These calculated values have been blurred a little, so none is exact

approximate HSE06 predicts that the B_C-B_C pair in 3C-SiC [F-43m] (remark: at or just beyond a band edge in HSE06) has an energy of the +4/+1 transition above the valence band top of -0.45 eV.
approximate r2SCAN gives Ni_i, q = +2 in HfO2 (polar orthorhombic, unpaired electrons: 2) a diffusion barrier (along [0 0 1]) of 2.34 eV.
approximate HSE06 gives C in place of one S atom next to N substituting for S in tungstenite (WS2) [P63/mmc] a stabilization energy of the pair in C_S(0) + N_S(-1) → C_S–N_S(-1) of 0.18 eV.
approximate HSE06 gives the B_Ge-B_Ge complex in germanium a binding energy (positive if they attract) (Fermi level at the conduction band's bottom) of -0.65 eV.
approximate HSE06 predicts that an empty O lattice site and the Sr_La substitutional defect on neighbouring sites in hexagonal La2O3 has a binding energy associated with Sr_La(-1) + v_O(+2) → Sr_La–v_O(+1) of 0.35 eV.
approximate HSE06 predicts that a complex of Nb replacing a Ti atom and a vacant Ti site in rutile TiO2 (remark: sensitive to the host's soft mode; the host may rearrange around Nb_Ti–v_Ti(0); the host may rearrange around v_Ti(0)) has a E_B (neutral) of 2.02 eV.
approximate HSE06 gives the La_Hf-Ti_Hf complex in hafnon, HfSiO4 a E_B (neutral) of 0.8 eV.
approximate HSE06 gives the C_As-Si_As complex in zinc-blende GaAs a binding energy in the neutral charge state of -0.32 eV.
approximate HSE06 gives Si on the Ga site paired with the Ga vacancy in In0.5Ga0.5As, with In and Ga in alternate (001) planes (the real alloy is mostly random) (remark: Si_Ga–v_Ga(-2) can rearrange into a lower defect; Si_Ga–v_Ga can rearrange into a lower defect; v_Ga can rearrange into a lower defect) a Fermi-level-dependent binding energy at the conduction band's bottom of 1.2 eV.
approximate r2SCAN predicts that the 0 state of Ge on interstitial sites in θ-Al2O3 has a kinetic barrier to long-range diffusion (along [0 1 0]) of 0.02 eV.
approximate HSE06 predicts that Ti substituting for Al as a nearest neighbour of Zn at a site normally held by Al in wurtzite AlN [P63mc] has a thermodynamic charge transition level (0/-1) from the valence band of 3.86 eV.
approximate r2SCAN gives interstitial Cu diffusion in GaP [F-43m] (zinc-blende, charge +1) a rate-limiting migration barrier (in all three dimensions) of 0.94 eV.
approximate HSE06 gives the Y_B–V_B complex in charge state -3 in BN [F-43m] (zinc-blende) a hopping barrier for long-range diffusion (in all three dimensions) of 4.75 eV.
approximate r2SCAN predicts that Ru migration by the interstitial mechanism in SnO [P4/nmm] (tetragonal, charge +1, unpaired electrons: 1) (remark: The search reached its limit of time before it had tried every likely hop, so a lower path is likelier than usual) has a kinetic barrier to long-range diffusion (within the (0 0 1) plane) of 0.6 eV.
approximate HSE06 gives gallium substituting for tin paired with zinc on the tin site in rutile SnO2 (remark: the host may rearrange around Ga_Sn–Zn_Sn(0)) a binding energy for Ga_Sn(0) + Zn_Sn(0) → Ga_Sn–Zn_Sn(0) of 1.56 eV.
approximate HSE06 predicts that a complex of an As atom occupying a N site and a Fe atom occupying a Ga site in wurtzite GaN has a binding energy (positive if they attract) (As_N(0) + Fe_Ga(0) → As_N–Fe_Ga(0)) of 0.46 eV.